Output of a DFT surrogate for possibly hypothetical materials (not simulated directly).

compound	symmetry	case	functional	remark	result
P6₃/mmc Ta₂AlC(0001) on Pm-3m LaAlO₃(110)	-	-	ML-r²SCAN+rVV10 with HSE06 band edges	this method failed a lab check	Schottky barrier height for electrons 0.59 eV
amorphous gallium-silicon-tellurium-selenium (9 at.% Ga, 24 at.% Si, 17 at.% Te and 50 at.% Se)	-	-	ML-r²SCAN+D3	a learned potential made the glass	energy of formation per atom -0.30 eV per atom
Hf2Rh2SbAs	Pm	-	ML-r2SCAN	-	hole eff. mass 0.48 m_0
amorphous C53Pb41Ti6 oxide	-	-	ML-r²SCAN with HSE06's shift	a learned potential made the glass; this method failed a lab check	estimated optical gap E_opt from Tauc extrapolation 3.91 eV
amorphous Al₂O₃–C₃Au interface	-	-	ML-r2SCAN	a learned potential made the glass; this method failed a lab check	effective work function 4.38 eV
amorphous Ga35As13S52	-	-	ML-r²SCAN+D3	a learned potential made the glass	estimated gap without tail states 2.18 eV
largely disordered La on amorphous ZrO2	-	-	ML-r2SCAN	a learned potential made the glass	work per unit area to separate the interface without relaxation 4.24 J m-2
Sn₂BaS₅	Pccn, no. 56	at 300 kelvin	ML-r²SCAN+rVV10	-	lattice thermal conductivity without isotope scattering 1.64 W/m-K
a-SiO₂/a-HfO₂ interface with Ta–Sn oxide interlayer (cation ratio 50:50)	-	-	ML-r2SCAN	a learned potential made the glass; this method failed a lab check; the HfO2 is largely crystalline	change in threshold voltage -0.164 V
amorphous ZrO₂–crystalline Ti₃WC₄ interface	-	-	ML-r2SCAN	a learned potential made the glass	work per unit area to separate the interface without relaxation 1.60 J m-2
CdSeO₃	P2₁/c, no. 14	-	ML-r2SCAN	without LO-TO splitting	highest-frequency Γ mode without LO–TO splitting 825 1/cm
Be₂Si₂SbAs₃	C2, no. 5	-	ML-r²SCAN+rVV10, quasi-harmonic to first order	-	αV/3 at 300 K (r2SCAN) 5.3 ppm/°C
ScCuZn2	P4/nmm	Cu and Zn on each other's sites, charge: 0	ML-r2SCAN	-	close anti-site pair energy 0.08 eV
ScCaKBr₆	P-31c, no. 163	-	ML-r²SCAN+rVV10	-	estimated VBM–CBM gap 3.70 eV
Si₁₋ₓGeₓ (x = 0.25)/AlAs₁₋ₓPₓ (x = 0.75) heterojunction, (001) orientation, at the in-plane lattice constant of GaAs	-	-	ML-HSE06 with spin–orbit coupling	this method failed a lab check	CBM of AlAs₀.₂₅P₀.₇₅ relative to Si₀.₇₅Ge₀.₂₅ 0.13 eV
β-AlInₓGa₁₋ₓO₃ (x = 0.25)/β-Al₁.₂₅In₀.₂₅Ga₀.₅O₃ heterojunction, (−201) orientation, at the in-plane lattice constant of β-Al₁.₅Ga₀.₅O₃	-	-	an ML model of a dielectric-dependent hybrid with spin–orbit coupling	this method failed a lab check	CBM of β-Al₁.₂₅In₀.₂₅Ga₀.₅O₃ relative to β-AlIn₀.₂₅Ga₀.₇₅O₃ 0.15 eV